Neural-network predictions for real and hypothetical materials (not calculations).

[ML-r2SCAN] RhAgHgSn (F-43m): reflectance at 633 nm = 44.1 %
[ML-r2SCAN] Nb2Ni3Ir3 (Pmmm, orthorhombic): reflectance at 633 nm = 64.1 %
[ML-r2SCAN] ScIn2Ga3Pd3Rh (P3m1, trigonal): reflectance at 633 nm = 53.1 %
[ML-r2SCAN] Y15Ti4In6FeRh8 (Pmm2, orthorhombic): reflectance at 633 nm = 52.0 %
[ML-r2SCAN] Mg3Pd2Mo3 (Pmmm): reflectance at 633 nm = 60.5 %
[ML-r2SCAN] Sc6Ga3Co8Re3Sn (P-62m): reflectance at 633 nm = 54.5 %
[ML-r2SCAN] Nb3Al12V3Si2Ge2 (P3m1): reflectance at 633 nm = 51.8 %
[ML-r2SCAN] V3GeN2 (P6_3/mmc, hexagonal): reflectance at 633 nm = 62.1 %